BiInSe3 (P2_1/m)
functional: ML-r2SCAN+rVV10
effective mass of electrons: 0.3 m_0